compound & method & remark & predicted band gap including tail states [eV] \\
\hline
amorphous Si73Y19La8 oxide & ML-DFT-r2SCAN & a learned potential made the glass & 4.63 \\